Surrogate-model predictions

Compound; Functional; Remark; Work of interfacial separation [J/m²]
FeNi₃(100) on a PtTe(0001) substrate; surrogate r2SCAN+rVV10; -; 2.16
LaMg(111) on a CaMg₂Bi₂(10-11) substrate; surrogate r2SCAN+rVV10; this method failed a lab check: work of separation; 1.17